Calculated results with some random noise added

Task: estimate the approximate HSE06 result for a fluorine atom occupying an oxygen site next to a V_Al vacancy in theta-Al2O3 (space group C2/m).
Answer: -1/-2 level relative to the VBM 1.46 eV

Task: estimate the approximate HSE06 result for interstitial O with the Si_C substitutional defect as its nearest neighbour in 4H-SiC (remark: the host may rearrange around Si_C–O_i(+4); Si_C–O_i(+4) may not be converged).
Answer: energy of the +4/+2 transition above the valence band top 0.41 eV